ML estimates for known or invented materials (not simulated directly):

[ML-r²SCAN+rVV10] amorphous zinc gallium titanium oxide (Zn0.74Ga0.19Ti0.07O1.165) (remark: a learned potential made the glass): formation energy = -1.81 eV/atom
[ML-r²SCAN+rVV10] amorphous Al87Hf13 oxide (remark: a learned potential made the glass): formation energy = -3.30 eV/atom
[ML-r²SCAN+rVV10] a-Si0.548N0.452:H (7 at.% H, ρ = 2.957 g/cm³) (remark: a learned potential made the glass): formation energy = -0.67 eV/atom
[ML-r²SCAN+rVV10] amorphous Si22Te38Se40 (remark: a learned potential made the glass): formation energy = -0.17 eV/atom
[ML-r²SCAN+rVV10] a-(Ti0.49Hf0.34Si0.17)O2 (remark: a learned potential made the glass): formation energy = -3.37 eV/atom
[ML-r²SCAN+rVV10] a-Se-Ge-As (40 at.% Ge and 12 at.% As, balance Se) (remark: a learned potential made the glass): formation energy = -0.11 eV/atom
[ML-r²SCAN+rVV10] amorphous Si73Al19W8 oxide (remark: a learned potential made the glass): formation energy = -2.90 eV/atom
[ML-r²SCAN+rVV10] amorphous P19Ge5Se76 (remark: a learned potential made the glass): formation energy = 0.00 eV/atom